# A fitted model's guesses for known or invented materials

ML-r²SCAN gives the (01-12) LiSr4YIr2O12 surface (#166) a surface energy of 1.09 J/m2. ML-r²SCAN gives amorphous Al0.63Hf0.33Si0.04O1.685 (remark: a learned potential made the glass) a static relative permittivity of 11.8. ML-r2SCAN+rVV10 gives Ni3Ag3BiSb2Se3S6 (Pc) a κ_L (avg., isotopically pure, 300 K, r2SCAN-BTE) of 0.62 W m⁻¹ K⁻¹. ML-r²SCAN predicts that amorphous Li0.8In0.11Si0.09O0.745 (remark: a learned potential made the glass) has a static relative permittivity of 9.0.